Learned estimates of DFT results for possibly hypothetical materials:

| crystal | space group | case | functional | remark | result |
|---|---|---|---|---|---|
| AlAs1−xPx (x = 0.4375)/ZnxCd1−xS (x = 0.3125) heterojunction, coherently strained to (001)-oriented GaAs | - | - | ML-HSE06 + spin-orbit coupling | this method failed a lab check | conduction band offset of the second layer with respect to the first layer -0.48 eV |
| Ba30Pt5S3N2 | R-3 | - | ML-DFT (r2SCAN) | - | bulk resistivity at room temperature 132 μΩ cm |
| ordered Mg0.5Cd0.5Te | No. 160 | (Cd_Mg + Mg_Cd) defect complex, charge: 0 | ML-DFT (r2SCAN) | - | formation energy of a pair of neighbouring anti-site defects -0.02 eV |
| barium zirconate | No. 99 | neutral oxygen vacancy (V_O), at the O-rich extreme | ML-DFT (r2SCAN) | - | formation energy 6.75 eV |
| Ga16Ru7Sc6 | No. 225 | - | ML-DFT (r2SCAN) | - | average linear thermal expansion coefficient at 300 K 11.0 10⁻⁶/K |
| Ag4Co5Rh | No. 123 | (001) surface plane | ML-DFT (r2SCAN) | - | r2SCAN-calculated oxygen adsorption energy ΔE_O 1.85 eV |
| Hg0.0625Zn0.75Cd0.1875Se/GaAs heterojunction, coherently strained to (001)-oriented GaAs | - | - | ML-HSE06 + spin-orbit coupling | this method failed a lab check | conduction band offset of the second layer with respect to the first layer 0.19 eV |
| La2Ni3 on AlGaN2(0001) | - | - | ML-DFT (r2SCAN) | - | interface energy per unit area 0.30 J/m² |
| GaRhTi2 | No. 63 | (001) surface plane | ML-DFT-PBEsol | - | electron work function 4.33 eV |
| AsPo2Ti2 | No. 166 | (0001) surface plane | ML-r²SCAN+rVV10 | - | surface energy σ 0.17 J/m² |
| amorphous Al0.6Si0.4O1.7 on GaAs | - | - | ML-r²SCAN with hybrid band edges | a learned potential made the glass; this method failed a lab check | conduction band offset of the insulator with respect to the semiconductor 3.06 eV |
| CrIr2Ni4Y2 | No. 38 | - | ML-DFT (r2SCAN) | - | compression modulus 162 GPa |
| Ga8Mn4Yb | No. 139 | - | ML-DFT (r2SCAN) | - | compression modulus 76 GPa |
| Cu2MgGeTe4 | I-42m | (101) surface, from the bulk band edges | ML-hybrid DFT (HSE06) | - | ionization potential 5.49 eV |
| GaAs/GaAs1−xSbx (x = 0.375) heterojunction, coherently strained to (001)-oriented InP | - | - | ML-HSE06 + spin-orbit coupling | this method failed a lab check | conduction band offset of the second layer with respect to the first layer 0.14 eV |
| a-Al2O3 covered by Pd3Tl | - | - | ML-DFT (r2SCAN) | a learned potential made the glass | ideal work of separation with unrelaxed surfaces 0.63 J/m² |
| glassy Si0.87Sc0.13O1.46N0.32 | - | - | an ML model of a learned potential | - | density 2.54 g/cm^3 |
| amorphous Co81Ni19 | - | - | ML-DFT (r2SCAN) | a learned potential made the glass | ΔE_form 0.09 eV atom⁻¹ |
| ZnIn2SnP4 | I-42m | Ge on P's site | ML-DD-RSH-CAM | further charges may be stable | acceptor level (0/-1) above Ev 0.39 eV |
| monolayer PdSe2 on a TaN(100) electrode | - | - | ML-r²SCAN+rVV10 with HSE06 band edges | this method failed a lab check | electron Schottky barrier 0.98 eV |
| Ta(110)/rutile-structured SnO2(110) | - | - | ML-r²SCAN+rVV10 with HSE06 band edges | - | electron Schottky barrier -0.49 eV |
| bilayer Ta4Co2PdSe12 | - | - | ML-r²SCAN+rVV10 | this method failed a lab check | work of separation 0.340 J/m² |
| glassy Si38S38Ge24 | - | - | ML-r²SCAN+rVV10 | a learned potential made the glass | density 2.89 g/cm^3 |
| glassy Te36Se36Sb28 | - | - | ML-r²SCAN with HSE06's shift | a learned potential made the glass; this method failed a lab check | predicted optical gap E_opt from Tauc extrapolation 0.79 eV |
| amorphous Al89Si11 oxide | - | - | an ML model of a learned potential | - | density 2.87 g/cm^3 |
| Zn5OBr8 | P1 | - | ML-r²SCAN+U | - | predicted electronic band gap 3.10 eV |
| In0.5Ga0.5As0.25P0.75/In0.5625Al0.4375As on In0.375Al0.625As(001) | - | - | ML-HSE06 + spin-orbit coupling | this method failed a lab check | conduction band offset of the second layer with respect to the first layer 0.04 eV |
| In3Mo2NdO6 | No. 107 | - | ML-r²SCAN+U | - | G 37.5 GPa |
| Ag2F(10-10) contact on hexagonal MoS2(0001) | - | - | ML-r²SCAN+rVV10 with HSE06 band edges | this method failed a lab check | electron Schottky barrier 0.44 eV |
| AgN2Ta | No. 122 | - | ML-DFT (r2SCAN) | - | high-frequency dielectric constant 7.47 |
| amorphous Mg48Si42Ti10 oxynitride with 40% N | - | - | ML-hybrid DFT (HSE06) | a learned potential made the glass | predicted electronic gap counting tail states 3.46 eV |
| Al2O5Sn | No. 55 | (021) surface plane | ML-r²SCAN+U | - | ionization potential 7.32 eV |